Estimated by a model fitted to DFT

surrogate r2SCAN+rVV10 gives I-42m Cu2HgSiTe4(001) on I4/mmm Bi2O2Se(101) a work of separation per unit area of 0.52 J/m2. surrogate r2SCAN+rVV10 gives a film of NaErS2(10-11) (R-3m) on Na2O(111) (Fm-3m) a work of separation per unit area of 0.59 J/m2. surrogate r2SCAN+rVV10 predicts that a film of Pt(100) (Fm-3m) on AgLaOS(102) (P4/nmm) (remark: this method failed a lab check: work of separation) has a work of separation per unit area of 2.08 J/m2. surrogate r2SCAN+rVV10 gives a film of VTc(110) (Pm-3m) on K3Sb(0001) (P63/mmc) (remark: this method failed a lab check: work of separation) a work of separation per unit area of 0.86 J/m2. surrogate r2SCAN+rVV10 gives I4/mmm ZrH2(112) on P4132 Mo3Al2C(100) a work of separation per unit area of 3.18 J/m2. surrogate r2SCAN+rVV10 gives a film of HfN(100) (Fm-3m) on WSi2(110) (I4/mmm) a work of separation per unit area of 2.71 J/m2. surrogate r2SCAN+rVV10 gives a film of ScS(100) (Fm-3m) on Rh2O3(010) (Pbcn) (remark: this method failed a lab check: work of separation) a work of separation per unit area of 3.38 J/m2. surrogate r2SCAN+rVV10 predicts that a Ni(001) coating on SrMoO3(110) (cubic perovskite structure) (remark: this method has passed no lab check, and failed one on pairs that react) has an interface separation energy of 2.27 J/m2. surrogate r2SCAN+rVV10 predicts that I41md NbP(103) on P63/mmc Tl(10-10) has a work of separation per unit area of 1.17 J/m2. surrogate r2SCAN+rVV10 predicts that a film of TiIr3(111) (Pm-3m) on GaN(111)A (F-43m) (remark: this method failed a lab check: work of separation) has a work of separation per unit area of 4.24 J/m2. surrogate r2SCAN+rVV10 predicts that a film of Mo3Te4(01-12) (R-3) on Pb3O4(100) (Pbam) (remark: this method failed a lab check: work of separation) has a work of separation per unit area of 0.45 J/m2. surrogate r2SCAN+rVV10 predicts that a film of CaCl2(010) (Pnnm) on Ca2Nb2O7(110) (Fd-3m) has a work of separation per unit area of 0.41 J/m2.